Surrogate-model predictions for materials that may not exist.

We ran ML-r2SCAN on ZnSi(0 0 1) surface (space group Pnma) and found that its electron work function is 4.4 eV.
When Cr on Zn's site in LaZnAsO (space group P4/nmm) is calculated with ML-r²SCAN with HSE06 band edges (remark: further charges may be stable), the (-1/0) level relative to the valence band maximum is 0.6 eV.
We ran ML-r²SCAN+rVV10 on Pt3Hf3Re8Se12O16(0 1 1) surface (space group P-1) and found that its surface energy σ is 1.2 J/m2.
We ran ML-r²SCAN with hybrid band edges on a SixTi1−xO2 (x = 0.8)/germanium gate stack (remark: a learned potential made the glass; this method failed a lab check) and found that its electron tunneling barrier is 2.9 eV.
When RaTi4(AsO4)6 (space group R-3) is calculated with ML-HSE06, the electronic contribution to the dielectric constant is 3.4.
We ran ML-r2SCAN on Ba3TiZn2N2O5 (space group P2_1) and found that its mean κ_lat at 300 K with no phonon–isotope scattering (r2SCAN phonon BTE) is 1.6 W/m·K.
We ran ML-HSE06 on SrBe2As2(0001) surface (space group P-3m1) (from the bulk band edges) and found that its ionization energy is 4.8 eV.
We ran ML-HSE06 on C13H11Br2NO3S2(0 0 1) surface (space group P-1) (from the bulk band edges) and found that its ionization energy is 6.0 eV.